Machine-learning estimates, not calculations

[ML-predicted HSE06] 3C-SiC, nearest-neighbour configuration of Ge at a site normally held by Si and P occupying one Si site: charge-neutral pair binding energy = -0.01 eV
[ML-estimated HSE06] polar orthorhombic HfO2 [Pca21], beryllium substituting for hafnium paired with a tungsten atom occupying a hafnium site: charge-neutral pair binding energy = 4.97 eV
[ML-predicted HSE06] wurtzite GaN [P63mc], Mn substituting for Ga directly beside one Cr atom in an interstitial position: pair binding energy (Mn_Ga(0) + Cr_i(+2) → Mn_Ga–Cr_i(+2)) = 1.38 eV
[ML-predicted HSE06] alpha-Al2O3 [R-3c], Na at a site normally held by Al and the Ga-on-O substitution on neighbouring sites: stabilization energy of the pair in Ga_O(+5) + Na_Al(-2) → Ga_O–Na_Al(+3) = 4.86 eV